Rough figures, taken from calculations and perturbed at random

| Crystal | Space group | System | Functional | Remark | Result |
|---|---|---|---|---|---|
| 4H-SiC | P63mc | Be on Si's site next to Mg on Si's site | approximate HSE06 hybrid DFT | - | binding energy (positive if they attract) (Be_Si(-2) + Mg_Si(-1) → Be_Si–Mg_Si(-3)) -0.74 eV |
| hexagonal lanthanum sesquioxide | - | hafnium-vacancy pair (Hf_La–V_La) | approximate HSE06 hybrid DFT | Hf_La–v_La(-4) may not be converged | binding energy (positive if they attract) (Fermi level at the conduction band's bottom) 0.29 eV |
| Si (elemental silicon) | - | silicon-vacancy-assisted migration of silicon-site arsenic, charge state 0, unpaired electrons: 1 | approximate r2SCAN meta-GGA | - | migration barrier (in all three dimensions) 1.24 eV |
| sinoite (disilicon dinitride oxide) | - | fluorine-vacancy pair (F_O–V_O) | approximate HSE06 hybrid DFT | the host may rearrange around F_O(0) | binding energy (positive if they attract) (between neutral defects) -0.08 eV |